{"compound": "CaTlB5O10", "space_group": "P21/c, #14", "method": "ML-r²SCAN", "hole mass [m_e]": 10.4}
{"compound": "CoMgCuO3", "space_group": "P21/c, #14", "method": "ML-r2SCAN+U+rVV10", "hole mass [m_e]": 3.4}